Machine-learning estimates, not calculations

We ran estimated r2SCAN+rVV10 on C2/m Ni3Sn4(20-1) on P-3m1 La2O3(01-11) (remark: this method failed a lab check: work of separation) and found that its work of separation is 1.37 J/m². We ran estimated r2SCAN+rVV10 on Fm-3m Au(100) on Pm-3m Ni3Ge(110) and found that its work of separation is 3.3 J/m². When hexagonal Li3As(10-10)/trigonal Mg4Ta2O9(0001) is calculated with estimated r2SCAN+rVV10, the work of separation is 1.04 J/m². We ran estimated r2SCAN+rVV10 on Fm-3m PbTe(110) on F-43m ScAuSn(110) and found that its work of separation is 1.64 J/m². We ran estimated r2SCAN+rVV10 on I4/mcm Ta2B(211) on Pnnm CrB4(001) and found that its work of separation is 4.9 J/m². When tetragonal TaAs(001)/cubic NiMnSb(110) is calculated with estimated r2SCAN+rVV10, the work of separation is 3.3 J/m². We ran estimated r2SCAN+rVV10 on cubic CoSi2(110)/fcc Pd(111) and found that its work of separation is 4.4 J/m². We ran estimated r2SCAN+rVV10 on B2 HoRh(111)/cubic Li2Te(111) (remark: this method failed a lab check: work of separation) and found that its work of separation is 1.48 J/m². We ran estimated r2SCAN+rVV10 on hexagonal Ti5Si3(10-11)/orthorhombic Rb2Se3(010) (remark: this method failed a lab check: work of separation) and found that its work of separation is 2.39 J/m². When tetragonal Ti5Se4(100)/tetragonal W5Si3(110) is calculated with estimated r2SCAN+rVV10, the work of separation is 1.74 J/m². We ran estimated r2SCAN+rVV10 on orthorhombic PtGe(011)/monoclinic Ir4Si5(001) and found that its work of separation is 2.82 J/m². We ran estimated r2SCAN+rVV10 on orthorhombic NbB(010)/tetragonal V5Si3(100) and found that its work of separation is 6.22 J/m². When cubic ThN(100)/α-Ti3SiC2(0001) is calculated with estimated r2SCAN+rVV10, the work of separation is 2.86 J/m². We ran estimated r2SCAN+rVV10 on fcc Ag(110)/monoclinic NbSe3(001) and found that its work of separation is 1.09 J/m². We ran estimated r2SCAN+rVV10 on cubic CoSi(100)/hexagonal ZrB2(10-11) and found that its work of separation is 3.35 J/m². When cubic ZrIr3(110)/L12 HfIr3(111) is calculated with estimated r2SCAN+rVV10, the work of separation is 4.96 J/m². When Pm-3m SmRh(110) on P63/mmc MnBi(10-10) is calculated with estimated r2SCAN+rVV10, the work of separation is 1.87 J/m². When Pnma Ca2GeO4(100) on P63mc ZnO(10-10) is calculated with estimated r2SCAN+rVV10, the work of separation is 1.82 J/m². We ran estimated r2SCAN+rVV10 on P63/mcm Zr5Al3C(10-10) on I4/mmm K2HgO2(001) (remark: this method failed a lab check: work of separation) and found that its work of separation is 0.46 J/m². We ran estimated r2SCAN+rVV10 on hexagonal Hf5Al3N(0001)/trigonal La2O3(01-11) (remark: this method failed a lab check: work of separation) and found that its work of separation is 1.85 J/m². When hexagonal NbAu2(10-10)/hexagonal Ti(10-10) is calculated with estimated r2SCAN+rVV10, the work of separation is 4.72 J/m². We ran estimated r2SCAN+rVV10 on orthorhombic Ag2SeO4(001)/6H SiC(0001)B and found that its work of separation is 3.66 J/m². We ran estimated r2SCAN+rVV10 on orthorhombic CoB(001)/hexagonal Be(0001) and found that its work of separation is 4.3 J/m². When η′-Cu6Sn5(110)/fcc Cu(111) is calculated with estimated r2SCAN+rVV10, the work of separation is 2.28 J/m².